intermetallic Ti<sub>4</sub>TaAl<sub>3</sub> (I4/mmm, no. 139) was studied in ML-r2SCAN meta-GGA, where its modulus of rigidity equals 57 GPa.

the Al<sub>0.75</sub>Ga<sub>0.25</sub>Sb–CdSe<sub>0.9375</sub>Te<sub>0.0625</sub> heterointerface, (001) orientation, at the in-plane lattice constant of InSb was studied in ML-HSE06 + SOC (remark: this method failed a lab check), where its valence band offset of the first layer with respect to the second layer equals 0.90 eV.

Within ML-r2SCAN+rVV10, GaO<sub>2</sub>H<sub>2</sub>Cl (Pnma, no. 62) (300 K) is found to have a κ<sub>L</sub> (isotopically pure) of 5.7 W/m·K.

monolayer Bi2Te3 on Ir(110) was studied in ML-r2SCAN+rVV10, where its unrelaxed separation energy per unit area equals 3.15 J m-2.